Estimated by a model fitted to DFT

According to surrogate HSE, a Na–Be defect pair (Na_i–Be_Ga) in beta-Ga2O3 has a pair binding energy for neutral pair from neutral constituents (isolated defects minus complex) of 4.04 eV.